Estimates, from a fitted model

# ML-estimated energy gap [electron volts]
Lu0.53Yb0.47VO4 | 3.6
Rb3Ga3Ge7S20 | 3.2
CsCu0.2Ag1.8TeS6 | 1.9
SmTaMoPbO8 | 3.0
EuGeTe4Ag2 | 1.1
Rb2SrGeS4 | 3.7
Rb2TiO3 | 4.3
Sb1.95B0.05S3 | 1.7